## ferroelectric orthorhombic zirconium oxide, nitrogen substituting for oxygen (N_O), optimal growth conditions for forming the defect
ML-r²SCAN with HSE06 band edges results
remark: further charges may be stable
formation energy with Fermi level in mid gap: 1.57 eV

## BaGe2Sc2O8 (I4_1/acd)
ML-r2SCAN results
static dielectric constant: 13.7

## AuCrS2 (R-3m)
ML-r²SCAN+rVV10, quasi-harmonic to first order results
mean linear thermal expansion at 300 K by r2SCAN: 6.0 10⁻⁶/K

## Ba7Hf3In5P10 (C2)
ML-r2SCAN results
predicted band gap: 0.00 eV

## Ag2PSe3 (silver hexaselenohypodiphosphate) (P2_12_12_1), chlorine substituting for selenium (Cl_Se)
ML-r²SCAN with HSE06 band edges results
remark: further charges may be stable
transition level above valence band (0/-1): 0.79 eV

## Cs2Li12Se7 (P-3)
ML-r2SCAN results
mean electron effective mass: 0.43 m_e

## Li5Ni4YTi2O12 (C2)
ML-HSE06 results
predicted band gap: 4.16 eV

## SrZrO3/Ba0.5Ca0.5Hf0.25Sn0.75O3 interface grown on SrZrO3(001)
an ML model of a dielectric-dependent hybrid + SOC results
remark: this method failed a lab check
hole barrier from the first layer into the second: 0.11 eV

## Pt(001) coating on Li2CO3(001) (zabuyelite type)
ML-r²SCAN+rVV10 with HSE06 band edges results
electron barrier: 4.86 eV

## GaN (gallium mononitride) (F-43m), carbon substituting for nitrogen (C_N)
ML-r²SCAN with HSE06 band edges results
remark: further charges may be stable
transition level above valence band (+1/0): 0.33 eV

## Ga3O4Cl (P2/c)
ML-r2SCAN results
static dielectric constant: 10.5

## orthorhombic PtGe(101)/InAlAs2(100) (P-4m2) [zincblende (110)]
ML-r²SCAN+rVV10 with HSE06 band edges results
remark: this method failed a lab check
electron barrier: 0.73 eV